Surrogate-model predictions

{"compound": "4H-SiC", "space_group": "P63mc", "system": "B on Si's site next to F on C's site", "method": "estimated HSE06", "binding energy (positive if they attract) (B_Si(-1) + F_C(+2) → B_Si–F_C(+1)) [eV]": 2.53}
{"compound": "monoclinic HfO2", "system": "pair made of a fluorine interstitial and a phosphorus dopant on a hafnium site", "method": "surrogate HSE06", "binding energy (positive if they attract) (Fermi level at the host's own trapped hole's level) [eV]": 0.35}